## AgPt₂SnSb [P2₁/m], (103̄)-oriented surface
ML-r2SCAN results
E_vac − EF: 4.6 eV

## Ba₃Y₂Al₁₀Pt₅ [P3̄m1], (101̄2)-oriented surface
ML-r2SCAN results
E_vac − EF: 3.3 eV

## Cs₂ScSe₃ [Cmcm], (131)-oriented surface
ML-r2SCAN+rVV10 results
E_vac − EF: 4.1 eV

## Tb₄Se₇ [P4̄2m], (201)-oriented surface
ML-r2SCAN+rVV10 results
E_vac − EF: 4.3 eV

## Ba₂Mg₃Cu₂ [C2/m], (201̄)-oriented surface
ML-r2SCAN results
E_vac − EF: 2.4 eV

## Nb4Cr3As2Cl2F [Imma], (001) surface
ML-r2SCAN results
E_vac − EF: 4.3 eV

## ScTaPd₁₄ [P4/mmm], (114)-oriented surface
ML-r2SCAN results
E_vac − EF: 4.9 eV

## Bi₄SiTe₂ [Cmcm], (010)-oriented surface
ML-r2SCAN+rVV10 results
E_vac − EF: 4.2 eV

## Ag₂FeIn [Fm3̄m], (211)-oriented surface
ML-r2SCAN+rVV10 results
E_vac − EF: 4.3 eV

## Ir₂₁Ga₂B₆ [Fm3̄m], (100)-oriented surface
ML-r2SCAN results
E_vac − EF: 5.1 eV

## ZrCuAgIn [F4̄3m], (331)-oriented surface
ML-r2SCAN results
E_vac − EF: 4.3 eV

## YTi4Mn2 [I4/mmm], (001) surface
ML-PBEsol results
E_vac − EF: 3.0 eV

## ZrZnAgAu [Fd-3m], (331) surface
ML-r2SCAN results
E_vac − EF: 4.3 eV

## HfTi₃Ni₂SnW [P1], (11̄0)-oriented surface
ML-r2SCAN results
E_vac − EF: 3.9 eV

## Rh₂Mg₃In [P6₃/mmc], (213̄0)-oriented surface
ML-r2SCAN+rVV10 results
E_vac − EF: 3.9 eV

## RbNb₄O₅F [P4/mmm], (111)-oriented surface
ML-r2SCAN results
E_vac − EF: 2.9 eV

## Zr₂Tl₂N [P3̄m1], (011̄2)-oriented surface
ML-r2SCAN results
E_vac − EF: 3.8 eV

## Nd₃In₂N₄ [Immm], (105)-oriented surface
ML-PBEsol results
E_vac − EF: 3.2 eV

## Ca₆Ac₃Zn₂₄Pt₁₂Au₄ [P6̄m2], (112̄1)-oriented surface
ML-r2SCAN results
E_vac − EF: 3.7 eV

## MgAu2In [Fm-3m], (331) surface
ML-r2SCAN+rVV10 results
E_vac − EF: 4.4 eV

## Pd₁₅P₂ [R3̄], (101̄4)-oriented surface
ML-r2SCAN+rVV10 results
E_vac − EF: 4.9 eV

## LaPt4In4 [P63/mmc], (10-10) surface
ML-r2SCAN+rVV10 results
E_vac − EF: 3.9 eV

## Pd₂Al₅ [P6₃/mmc], (101̄0)-oriented surface
ML-r2SCAN results
E_vac − EF: 4.4 eV

## Ca₃La₄YGa₁₂Pt₁₃ [P4̄m2], (113)-oriented surface
ML-r2SCAN results
E_vac − EF: 3.7 eV